Surrogate-model predictions

wurtzite AlN, Si-C pair (Si_N–C_i) by ML-estimated hybrid DFT (HSE06) -> binding energy of the complex for EF at the CBM (positive means attraction) -0.24 eV